# Approximate values from a learned model for known or invented materials

We ran ML-HSE06 on CaO₃Pd in P-31c, No. 163 and found that its estimated band gap is 3.1 eV. When inverse trirutile Cr₂O₆Te is calculated with ML-HSE06, the estimated band gap is 3.6 eV. We ran ML-HSE06 on O₆SnTa₂ in P31m, No. 157 and found that its estimated band gap is 3.5 eV. We ran ML-HSE06 on HfS₄Sr₂ in Pbam, No. 55 and found that its estimated band gap is 2.5 eV. We ran ML-HSE06 on O₈Sn₃Zn₂ in C2/m, No. 12 and found that its estimated band gap is 3.1 eV. We ran ML-HSE06 on GaBi in Cmcm and found that its estimated band gap is 0.0 eV. When Hf₂Na₇Se₆Te₂Tl in P2₁, No. 4 is calculated with ML-HSE06, the estimated band gap is 2.9 eV. When C₁₈H₁₀Cl₈CuF₄N₂S₂ in P-1, No. 2 is calculated with ML-HSE06, the estimated band gap is 3.1 eV. We ran ML-HSE06 on ordered CdSe₀.₅S₀.₅ in I422, No. 97 and found that its estimated band gap is 1.5 eV. When Cr4TeC12F20 in P41 is calculated with ML-HSE06, the estimated band gap is 3.0 eV. We ran ML-HSE06 on CaCu₂La₄O₁₁Sb in R3m, No. 160 and found that its estimated band gap is 0.3 eV. We ran ML-HSE06 on CuC4H4O4·H2O in P-1 and found that its estimated band gap is 4.1 eV. We ran ML-HSE06 on BeCd₂HgS₄ in Pmn2₁, No. 31 and found that its estimated band gap is 2.3 eV. When Ag3Te2 in P-421m is calculated with ML-HSE06 with spin-orbit coupling, the estimated band gap is 0.0 eV. We ran ML-HSE06 on Ag₂AlInO₄ in P2/m, No. 10 and found that its estimated band gap is 2.1 eV. We ran ML-HSE06 on As₆Bi₃In₄K₇Na₃Tl₃ in Fdd2, No. 43 and found that its estimated band gap is 0.6 eV. When AsCuOSe in P2₁, No. 4 is calculated with ML-HSE06, the estimated band gap is 1.9 eV. When NaLaMgWO6 in C2/m is calculated with ML-HSE06, the estimated band gap is 4.7 eV. We ran ML-HSE06 on Mo₃O₂₀Te₄Ti in Pnma, No. 62 and found that its estimated band gap is 3.5 eV. When Cl₇PrZr in P4₂/mmc, No. 131 is calculated with ML-HSE06 (remark: 4f levels left out), the estimated band gap is 4.3 eV. When BeCs₂Rb₆Se₁₄Ti in C2, No. 5 is calculated with ML-HSE06, the estimated band gap is 2.1 eV. When KLaO₂ in Ima2, No. 46 is calculated with ML-HSE06, the estimated band gap is 4.3 eV. We ran ML-HSE06 on TlV3O9 in C2/c and found that its estimated band gap is 3.6 eV. When AlAuMgTe₄Zn in I-4, No. 82 is calculated with ML-HSE06, the estimated band gap is 1.9 eV. We ran ML-HSE06 on Ba₂OSiSr in Pnma, No. 62 and found that its estimated band gap is 0.4 eV. We ran ML-DD-r²SCANH with spin-orbit coupling on Na2CdZnBr4 in I-42m and found that its estimated band gap is 4.2 eV. When BaSe₂ in P2₁/m, No. 11 is calculated with ML-HSE06, the estimated band gap is 1.3 eV. When Ag₃Br₈Ni in C2/m, No. 12 is calculated with ML-HSE06, the estimated band gap is 0.0 eV. We ran ML-HSE06 on Al₇Ca₈InSi₈ in P6₃/mmc, No. 194 and found that its estimated band gap is 0.0 eV. We ran ML-evGW0 on RuTe in P2₁3, No. 198 and found that its estimated band gap is 0.5 eV. We ran ML-HSE06 on GeMgN₂ in Pna2₁, No. 33 and found that its estimated band gap is 4.2 eV. When In₂O₆Zn₃ in P1, No. 1 is calculated with ML-HSE06, the estimated band gap is 2.4 eV.